None of the values below was calculated or measured; each is a machine-learned estimate of what the named method would yield. Some random noise has been added.

The relaxed separation work obtained with ML-r2SCAN for an interface holding Ti at a coverage of 0.81 ML between Cr(110) and N-ended antiperovskite-type Ti3AlN(001) (remark: not checked against measurements) is 3.5 J/m².
We consider a layer of CuAu(101) on a substrate of YOF(0001) (rhombohedral oxyfluoride structure) with S impurities at 7.3e14 cm⁻² sandwiched between them (remark: not checked against measurements), for which the ML-r2SCAN film-substrate work of separation (including relaxation, with the impurity remaining on the surface where it is more stable) is 0.1 J/m2.
We consider an extra Zn atom between lattice sites where Gd3Si5 meets SiGe(110) (remark: an idealized interface), for which the ML-r2SCAN segregation energy (minimum dopant energy over interface sites minus its energy within the semiconductor) is -2.6 eV.
As for rock salt-type NbN(001) covered first with 1.9 B atoms per square nanometre and then with Au(111) (remark: not checked against measurements), the relaxed separation energy per unit area with ML-r2SCAN comes out at 1.3 J/m².
For the segregation energy per atom (most stable interface position minus a position inside the semiconductor) for S at an interstitial site at the boundary between Si(001) and a film of K (remark: an idealized interface), the ML-r2SCAN value is -5.2 eV.
